Machine-learning estimates for known or invented materials (not calculations)

With ML-r²SCAN+rVV10, we obtain for the CaCdTe2 (100) surface (I-42d) a predicted gap at face of 2.02 eV.
Calculations on the F6HfK2 (10-10) surface (P-3m1) with ML-r2SCAN meta-GGA yield a predicted gap at face of 7.31 eV.
With ML-r2SCAN meta-GGA, we obtain for the AuCuF6 (11-1) surface (P2_1/c) a predicted gap at face of 0.16 eV.
Calculations on the (11-20) surface of AgHgF3 (R-3c) with ML-r2SCAN meta-GGA yield a predicted gap at face of 0.59 eV.
Calculations on the B3GaO6 (2-1-16) surface (R-3) with ML-r2SCAN meta-GGA yield a predicted gap at face of 4.63 eV.
Calculations on the Hf3O10Sn2 (110) surface (Cmm2) with ML-r2SCAN meta-GGA yield a predicted gap at face of 2.42 eV.
Calculations on the K8Sb2Se (011) surface (Immm) with ML-r2SCAN meta-GGA yield a predicted gap at face of 0.70 eV.
Calculations on the GeLi2S4Zn (110) surface (Pmn2_1) with ML-r2SCAN meta-GGA yield a predicted gap at face of 2.79 eV.